Estimated by a model fitted to DFT

3C-SiC (space group F-43m), C_Si-Cl_Si pair | ML-estimated HSE06 (remark: shallow levels aren't counted) | energy of the +3/+2 transition above the valence band top 0.5 eV
monoclinic HfO2 (space group P21/c), nearest-neighbour pair of a single I atom replacing O and Nb occupying one Hf site | surrogate HSE06 (remark: shallow levels aren't counted) | E(+1/0) − E_VBM 3.97 eV
sapphire (Al2O3), Ga at a site normally held by O in the first coordination shell of N occupying one O site | ML-HSE06 (remark: shallow levels aren't counted) | -2/-3 ionization level above the VBM 6.89 eV